* monolayer PdSe2 on Al(111): ML-r2SCAN+rVV10 with HSE06 band edges (remark: this method failed a lab check) electron barrier 0.93 eV
* Pt(111)/monolayer BiOI junction: ML-r2SCAN+rVV10 with HSE06 band edges (remark: this method failed a lab check) electron barrier -0.13 eV
* Co(10-10)/monolayer α-In2Se3 (octahedral In down) junction: ML-r2SCAN+rVV10 with HSE06 band edges (remark: this method failed a lab check) electron barrier -0.16 eV
* Re(0001)/monolayer ZrNCl junction: ML-r2SCAN+rVV10 with HSE06 band edges (remark: this method failed a lab check) electron barrier 0.08 eV
* TiC(100)/monolayer GaSe junction: ML-r2SCAN+rVV10 with HSE06 band edges (remark: this method failed a lab check) electron barrier 1.04 eV
* W(100)/monolayer arsenene junction: ML-r2SCAN+rVV10 with HSE06 band edges (remark: this method failed a lab check) electron barrier 1.16 eV
* Cu(110)/monolayer BiOBr junction: ML-r2SCAN+rVV10 with HSE06 band edges (remark: this method failed a lab check) electron barrier -0.58 eV
* Co(10-10)/monolayer antimonene junction: ML-r2SCAN+rVV10 with HSE06 band edges (remark: this method failed a lab check) electron barrier 0.90 eV
* Sn(101)/monolayer BiOI junction: ML-r2SCAN+rVV10 with HSE06 band edges (remark: this method failed a lab check) electron barrier -0.37 eV
* Sb(01-12)/monolayer PtTe2 junction: ML-r2SCAN+rVV10 with HSE06 band edges (remark: this method failed a lab check) electron barrier 0.56 eV
* monolayer α-In2Se3 (octahedral In down) on Ni(111): ML-r2SCAN+rVV10 with HSE06 band edges (remark: this method failed a lab check) electron barrier -0.32 eV
* TiSe2/monolayer ZrSe3 junction: ML-r2SCAN+rVV10 with HSE06 band edges (remark: this method failed a lab check) electron barrier 0.81 eV
* Sb(0001)/monolayer SnS2 junction: ML-r2SCAN+rVV10 with HSE06 band edges (remark: this method failed a lab check) electron barrier 0.21 eV
* Co(10-10)/monolayer TiS3 junction: ML-r2SCAN+rVV10 with HSE06 band edges (remark: this method failed a lab check) electron barrier 0.14 eV
* Ru(11-20)/monolayer InSe junction: ML-r2SCAN+rVV10 with HSE06 band edges (remark: this method failed a lab check) electron barrier 1.03 eV
* NiTe2/monolayer BiOCl junction: ML-r2SCAN+rVV10 with HSE06 band edges (remark: this method failed a lab check) electron barrier -0.01 eV
* VS2/monolayer phosphorene junction: ML-r2SCAN+rVV10 with HSE06 band edges (remark: this method failed a lab check) electron barrier 1.28 eV
* 1T-TaS2/monolayer WSe2 junction: ML-r2SCAN+rVV10 with HSE06 band edges (remark: this method failed a lab check) electron barrier 1.54 eV
* Pb(100)/monolayer MoSSe (S side down) junction: ML-r2SCAN+rVV10 with HSE06 band edges (remark: this method failed a lab check) electron barrier 0.27 eV
* ZrSiS/monolayer WSSe (S side down) junction: ML-r2SCAN+rVV10 with HSE06 band edges (remark: this method failed a lab check) electron barrier 0.88 eV
* monolayer SnSe2 on Pd(100): ML-r2SCAN+rVV10 with HSE06 band edges (remark: this method failed a lab check) electron barrier 0.15 eV
* TiC(100)/monolayer HfS2 junction: ML-r2SCAN+rVV10 with HSE06 band edges (remark: this method failed a lab check) electron barrier 0.26 eV
* NbN(100)/monolayer GeSe junction: ML-r2SCAN+rVV10 with HSE06 band edges (remark: this method failed a lab check) electron barrier 0.46 eV
* CoSi2(111)/monolayer MoS2 junction: ML-r2SCAN+rVV10 with HSE06 band edges (remark: this method failed a lab check) electron barrier 0.98 eV